Estimated by a model fitted to DFT

orthorhombic YGe$_{3}$ (010) covered by tetragonal TaO$_{2}$ (110) by ML-estimated r2SCAN+rVV10 => W$_{sep}$ 2.3 J/m²
tetragonal NbPd$_{3}$ (001) covered by cubic TiC (100) by ML-estimated r2SCAN+rVV10 => W$_{sep}$ 3.4 J/m²
I4/mmm Sr3Ti2O7(001) on P4/nmm WO3(001) by ML-estimated r2SCAN+rVV10 => W$_{sep}$ 0.5 J/m²
Al(111) on YSi(010) (CrB structure) by ML-estimated r2SCAN+rVV10 (remark: this method has passed no lab check, and failed one on pairs that react) => W$_{sep}$ 1.8 J/m²
trigonal TiTe$_{2}$ (0001) covered by cubic PtSn$_{2}$ (111) by ML-estimated r2SCAN+rVV10 => W$_{sep}$ 0.5 J/m²
cubic K (100) covered by hexagonal Ti$_{2}$GaC (0001) by ML-estimated r2SCAN+rVV10 => W$_{sep}$ 0.9 J/m²
tetragonal BiOBr (001) covered by orthorhombic Bi$_{2}$Al$_{4}$O$_{9}$ (010) by ML-estimated r2SCAN+rVV10 => W$_{sep}$ 0.2 J/m²
tetragonal MnPt (001) covered by cubic Rh (100) by ML-estimated r2SCAN+rVV10 => W$_{sep}$ 5.1 J/m²
tetragonal ZrSiO$_{4}$ (110) covered by monoclinic SrAl$_{4}$O$_{7}$ (110) by ML-estimated r2SCAN+rVV10 => W$_{sep}$ 1.8 J/m²
Pa-3 RuTe2(100) on Fm-3m LaP(100) by ML-estimated r2SCAN+rVV10 => W$_{sep}$ 0.7 J/m²
tetragonal K$_{2}$PdCl$_{4}$ (100) covered by tetragonal Ba$_{2}$ZnN$_{2}$ (110) by ML-estimated r2SCAN+rVV10 => W$_{sep}$ 0.5 J/m²
Pm-3m NiAl(110) on P-3m1 Ba5Ta4O15(0001) by ML-estimated r2SCAN+rVV10 (remark: this method failed a lab check: work of separation) => W$_{sep}$ 0.4 J/m²